Estimated by a model fitted to DFT

orthorhombic TiSi(210)/ε-Cu15Si4(100) by ML-predicted r2SCAN+rVV10 → ideal work of separation 2.6 J/m^2
I-42d SiO2(110) on Cmc21 HfGeTe4(010) by ML-predicted r2SCAN+rVV10 → ideal work of separation 0.3 J/m^2
tetragonal Ba3SiO5(110)/hexagonal AlN(11-20) by ML-predicted r2SCAN+rVV10 → ideal work of separation 2.1 J/m^2
trigonal SrMg2Sb2(10-11)/rhombohedral GeSb2Te4(0001) by ML-predicted r2SCAN+rVV10 → ideal work of separation 0.3 J/m^2
tetragonal WSi2(101)/tetragonal BaS3(100) by ML-predicted r2SCAN+rVV10 (remark: this method failed a lab check: work of separation) → ideal work of separation 1.5 J/m^2
tetragonal TiSb2(112)/L12 HfIr3(111) by ML-predicted r2SCAN+rVV10 → ideal work of separation 3.5 J/m^2
oP10-CrB4(001)/TaN(10-10) [P-62m] by ML-predicted r2SCAN+rVV10 → ideal work of separation 4.2 J/m^2
tetragonal HfO2(001)/rhombohedral NaLuS2(10-14) by ML-predicted r2SCAN+rVV10 → ideal work of separation 0.7 J/m^2
orthorhombic LaGaO3(001)/half-Heusler VFeSb(110) by ML-predicted r2SCAN+rVV10 → ideal work of separation 2.3 J/m^2
Ag(001) on Li2SiO3(100) (lithium metasilicate structure) by ML-predicted r2SCAN+rVV10 (remark: this method failed a lab check: a work of adhesion's change between two substrates) → ideal work of separation 0.4 J/m^2
Na(110) on top of PdCoO2(01−12) (delafossite type) by ML-predicted r2SCAN+rVV10 (remark: this method has passed no lab check, and failed one on pairs that react) → ideal work of separation 1.4 J/m^2
cubic LaSe(100)/monoclinic Ga2O3(100) by ML-predicted r2SCAN+rVV10 (remark: this method failed a lab check: work of separation) → ideal work of separation 0.9 J/m^2
Ca(001) on top of TaN(10−10) (tungsten carbide structure) by ML-predicted r2SCAN+rVV10 (remark: this method has passed no lab check, and failed one on pairs that react) → ideal work of separation 2.1 J/m^2
cubic BeSe(111)A/monoclinic YTaO4(001) by ML-predicted r2SCAN+rVV10 → ideal work of separation 1.1 J/m^2
orthorhombic ZrTe5(010)/hexagonal NbSi2(10-10) by ML-predicted r2SCAN+rVV10 → ideal work of separation 1.2 J/m^2
Fd-3m LiGa(110) on Cmcm V2B3(010) by ML-predicted r2SCAN+rVV10 → ideal work of separation 2.9 J/m^2
hcp Lu(10-11)/tetragonal YPO4(100) by ML-predicted r2SCAN+rVV10 (remark: this method failed a lab check: work of separation) → ideal work of separation 1.6 J/m^2
cubic SrMg(110)/orthorhombic YGe3(010) by ML-predicted r2SCAN+rVV10 → ideal work of separation 2.2 J/m^2
C49 ZrSi2(021)/orthorhombic V3B4(001) by ML-predicted r2SCAN+rVV10 → ideal work of separation 4.2 J/m^2
orthorhombic Cs2S3(010)/cubic ZnSe(100) by ML-predicted r2SCAN+rVV10 → ideal work of separation 0.6 J/m^2
tetragonal Ta2Ni(110)/hexagonal Zr5Al3C(0001) by ML-predicted r2SCAN+rVV10 → ideal work of separation 5.1 J/m^2
P-3m1 Ta2C(10-10) on R-3m PdCoO2(0001) by ML-predicted r2SCAN+rVV10 → ideal work of separation 6.6 J/m^2
cubic TiIr3(100)/cubic Si(100) by ML-predicted r2SCAN+rVV10 (remark: this method failed a lab check: work of separation) → ideal work of separation 5.9 J/m^2
bcc W(110)/monoclinic Lu2SiO5(20-1) by ML-predicted r2SCAN+rVV10 (remark: this method failed a lab check: work of separation) → ideal work of separation 1.8 J/m^2
trigonal Sc2C(0001)/tetragonal BaSrTi2O6(110) [perovskite (100)] by ML-predicted r2SCAN+rVV10 (remark: this method failed a lab check: work of separation) → ideal work of separation 2.8 J/m^2
hexagonal Tm(10-10)/rhombohedral MgB9N(10-11) by ML-predicted r2SCAN+rVV10 (remark: this method failed a lab check: work of separation) → ideal work of separation 3.9 J/m^2
NiAs-type RhTe(10-11)/rhombohedral RbDyO2(10-14) by ML-predicted r2SCAN+rVV10 (remark: this method failed a lab check: work of separation) → ideal work of separation 0.8 J/m^2
Pt3Sn(111) on top of N-ended TaN(0001) (tungsten carbide structure) by ML-predicted r2SCAN+rVV10 (remark: this method has passed no lab check, and failed one on pairs that react) → ideal work of separation 2.1 J/m^2
Fm-3m Ir(100) on Fm-3m Xe(111) by ML-predicted r2SCAN+rVV10 (remark: this method failed a lab check: work of separation) → ideal work of separation 0.3 J/m^2
tetragonal Ir3Si(001)/orthorhombic Pd7Se4(010) by ML-predicted r2SCAN+rVV10 → ideal work of separation 3 J/m^2
orthorhombic BiF3(100)/hexagonal CdSe(0001)A by ML-predicted r2SCAN+rVV10 → ideal work of separation 0.6 J/m^2
cubic Fe3O4(110)/cubic CdS(110) by ML-predicted r2SCAN+rVV10 (remark: this method failed a lab check: work of separation) → ideal work of separation 1 J/m^2